Calculated results with some random noise added

We ran approximate DFT-r2SCAN on Va_Te-mediated Cl_Te diffusion in zinc-blende cadmium(II) telluride [F-43m] (singly positive) (remark: The lowest form's or the saddle's largest moves, in the smaller cell and then in HSE06, add up to over 0.8 Å, so HSE06's value is less sure) and found that its 3D migration barrier is 1.83 eV.